The point defect H_i in BaLaGa3O7 (Cmm2) was studied in an ML model of the study of a defect (r²SCAN, against HSE06's band edges) (remark: further charges may be stable), where its energy of formation of the defect with the Fermi energy at the gap centre, in the growth limit that favours it equals 0.35 eV.

Within ML-r²SCAN with HSE06 band edges, Na vacancy in NaLaP2S6 (P-31c) (in the growth that favours it most) (remark: further charges may be stable) is found to have a ΔHf (EF = E_VBM + Eg/2) of -0.05 eV.